Neither calculated nor measured, every value below is a machine-learned model's estimate of what the named method would find. Some random noise has been added.

When an overlayer of Cu(001) on ZrO2-ended BaZrO3(001) (cubic perovskite structure) with B at 13.6 atoms per nm² at the buried interface (remark: this method failed a lab check: a work of adhesion's change between two substrates) is treated with ML-predicted r2SCAN+rVV10, the relaxed work of separation (impurity left on the energetically preferred surface) is about 1.6 J/m².
Here the defect-defect binding energy for the first-neighbour pair formed by an extra S atom between lattice sites and Mn substituting for Ge in SiGe (F-43m) (remark: all defects neutral) is given by ML-predicted HSE06 as 1.6 eV.
Method: ML-predicted HSE06; property: neutral-interstitial binding energy; structure: a vacancy decorated with one N on adjacent substitutional sites in Ge (Fd-3m) after capturing a single Li interstitial; value: 2.6 eV.
Next is an interstitial Cu atom at the interface that Si(111) forms with Mo (remark: an idealized interface), where ML-predicted r2SCAN puts the interfacial segregation energy (energy at the preferred interface site, taking the semiconductor interior as zero) at -1.0 eV.
The ML-predicted r2SCAN film-substrate work of separation (including relaxation, with the impurity remaining on the surface where it is more stable) for the Au(001)/rutile-type GeO2(100) junction incorporating a sheet density of 4.0e14 S atoms per cm² (remark: not checked against measurements) is 0.0 J/m².
Property: pair binding energy (neutral charge states, negative if unbound); system: the Co_Ge substitutional defect and Cd occupying one Si site in adjacent positions in the SiGe, ordered as zinc blende (the real alloy is random) lattice; ML-predicted HSE06 value: 0.37 eV.
Note on a vacancy decorated with three Ge on adjacent substitutional sites in silicon with N at an interstitial site attached: neutral-interstitial binding energy with ML-predicted HSE06 is 3.18 eV.
